{"formula": "LaSe(100) [Fm-3m] deposited on Nb2Se(001) [C2/m]", "xc": "ML-r²SCAN+rVV10", "shortest distance across [Å]": 2.83}
{"formula": "TbHg(110) [Pm-3m] deposited on AlInN2(100) [Pmc2_1] [wurtzite (11-20)], coincidence cell 2", "xc": "ML-r²SCAN+rVV10", "shortest distance across [Å]": 2.21}
{"formula": "Sb(0001) [R-3m] deposited on MoP(10-10) [P-6m2]", "xc": "ML-r²SCAN+rVV10", "shortest distance across [Å]": 2.67}
{"formula": "Pm-3m LaCd(111) on Fm-3m Cu(110), fit 3", "xc": "ML-r²SCAN+rVV10", "shortest distance across [Å]": 2.61}
{"formula": "LaPt2(111) [Fd-3m] deposited on YSi2(001) [I4_1/amd]", "xc": "ML-r²SCAN+rVV10", "shortest distance across [Å]": 2.37}
{"formula": "P-421m BaTe3(001) on C2/m In2Si2O7(010)", "xc": "ML-r²SCAN+rVV10", "shortest distance across [Å]": 2.52}
{"formula": "NbTe2(10-1) [C2/m] deposited on InGaP2(112) [P-4m2] [zincblende (110)]", "xc": "ML-r²SCAN+rVV10", "shortest distance across [Å]": 2.77}
{"formula": "Ca(100) [Fm-3m] deposited on Pt6Si5(001) [P2_1/m]", "xc": "ML-r²SCAN+rVV10", "shortest distance across [Å]": 2.79}
{"formula": "TeO3(01-12) [R-3c] deposited on Ta(110) [Im-3m]", "xc": "ML-r²SCAN+rVV10", "shortest distance across [Å]": 1.93}
{"formula": "TlBr(100) [Pm-3m] deposited on NdGaO3(110) [Pnma]", "xc": "ML-r²SCAN+rVV10", "shortest distance across [Å]": 2.58}
{"formula": "CuSe2(101) [Pnnm] deposited on Nb2GaC(0001) [P6_3/mmc], coincidence cell 2", "xc": "ML-r²SCAN+rVV10", "shortest distance across [Å]": 2.52}
{"formula": "NbB2(0001) [P6/mmm] deposited on Pd2Si(11-21) [P-62m]", "xc": "ML-r²SCAN+rVV10", "shortest distance across [Å]": 2.51}